Surrogate-model predictions

We ran ML-estimated r2SCAN on W migration by the vacancy mechanism in GaN (P63mc) (wurtzite, on Ga's site, paired with a vacancy of Ga, charge 0) and found that its migration barrier is 2.79 eV.

We ran surrogate r2SCAN on He on interstitial sites carrying total charge +2 in ZnO (wurtzite) and found that its migration barrier is 1.07 eV.

We ran ML-HSE06 on the C-on-Si substitution and Li at an interstitial site side by side in β-Si3N4 and found that its pair binding energy for a Fermi level at the valence band's top is 0.24 eV.

When the Ca_Ga-N_O complex in crystalline InGaZnO4, with Ga and Zn ordered in rows is calculated with estimated HSE06, the binding energy (Fermi level at mid-gap) is 0.07 eV.

We ran surrogate r2SCAN on Si-site Te with an adjacent Si vacancy in NiSi2 (fluorite-type) and found that its long-range migration barrier is 1.77 eV.

When one Ag atom in place of a host C atom and a vacancy on the C sublattice on neighbouring sites in C (Fd-3m) is calculated with ML-HSE06 (remark: shallow levels aren't counted), the thermodynamic charge transition level (+1/0) from the valence band is 0.96 eV.

When interstitial Nb in the +3 charge state in YOF (rhombohedral) is calculated with ML-predicted r2SCAN, the migration enthalpy is 2.19 eV.

We ran ML-predicted HSE06 on a nearest-neighbor pair of a vacancy on the O site and a Na atom occupying a Hf site in monoclinic HfO2 and found that its energy lowering upon pairing, Na_Hf(-1) + v_O(+2) → Na_Hf–v_O(+1) is 1.58 eV.

When Sn occupying one In site with an extra Na atom between lattice sites as its nearest neighbour in zinc-blende InP is calculated with estimated HSE06, the binding energy with the Fermi level at mid-gap is -0.34 eV.

When Cl on O's site next to interstitial Cr in cuprite (Cu2O) is calculated with estimated HSE06 (remark: shallow levels aren't counted), the +2/+1 thermodynamic level (from VBM) is 0.03 eV.

When La on Ga moving with a neighbouring V_Ga in the +3 charge state in zinc-blende GaSb is calculated with ML-estimated r2SCAN, the activation energy for migration is 2.11 eV.

We ran estimated DFT-HSE06 on vanadium in an interstitial position paired with Co in an interstitial position in Si and found that its binding energy (positive if they attract) (Co_i(+1) + vanadium_i(+1) → Co_i–vanadium_i(+2)) is 0.06 eV.

We ran surrogate HSE06 on Sb at a site normally held by La paired with one Zn atom in place of a host La atom at nearest-neighbour distance in hexagonal La2O3 (P-3m1) (remark: shallow levels aren't counted) and found that its -3/-5 charge-state transition energy above the VBM is 4.99 eV.

We ran surrogate HSE06 on C on As's site next to F on As's site in zinc-blende GaAs and found that its energy released by the reaction C_As(-1) + F_As(+1) → C_As–F_As(0) is 0.43 eV.

When the C_S-Cu_i complex in bulk 2H-MoS2 is calculated with surrogate HSE06, the binding energy with pair and constituents neutral is 1.83 eV.

We ran ML-predicted HSE06 on Ni substituting for B next to Zr on the B site in zinc-blende BAs and found that its energy lowering upon pairing, Ni_B(-1) + Zr_B(+1) → Ni_B–Zr_B(0) is 0.43 eV.

We ran ML-predicted HSE06 on the Sc_Al-Y_Al complex in wurtzite AlN and found that its binding energy associated with Sc_Al(0) + Y_Al(0) + e⁻ → Sc_Al–Y_Al(-1) is 0.06 eV.

When S in place of one C atom beside Bi in place of one C atom in 4H-SiC is calculated with ML-estimated HSE06, the binding energy for E_F pinned at the conduction band's bottom is 0.38 eV.

When the W_Ga substitutional defect paired with Ti substituting for Ga at nearest-neighbour distance in β-Ga2O3 is calculated with estimated HSE06, the energy lowering upon pairing, Ti_Ga(0) + W_Ga(+1) → Ti_Ga–W_Ga(+1) is 0.01 eV.

When a complex of B replacing an Y atom and a Cl_i interstitial in bixbyite Y2O3 is calculated with ML-predicted HSE06, the complex binding energy, B_Y(0) + Cl_i(-1) → B_Y–Cl_i(-1) is 1.02 eV.

When the P_In substitutional defect next to a single Si atom replacing Ga in In0.5Ga0.5As, with In and Ga in alternate (001) planes (the real alloy is mostly random) is calculated with surrogate HSE06, the defect-pair binding energy for P_In(0) + Si_Ga(+1) → P_In–Si_Ga(+1) is 0.18 eV.

We ran ML-estimated r2SCAN on Bi in interstitial configuration, q = -1 in SiGe, ordered as zinc blende (the real alloy is random) and found that its diffusion barrier is 1.23 eV.

We ran ML-predicted HSE06 on diffusing S interstitials, q = +2 in Al2O3 (θ-phase) and found that its long-range migration barrier is 0.73 eV.

We ran surrogate HSE06 on Si substituting for Zr beside substitutional P on the Zr sublattice in monoclinic ZrO2 (remark: shallow levels aren't counted) and found that its +1/-1 charge-state transition energy above the VBM is 4.16 eV.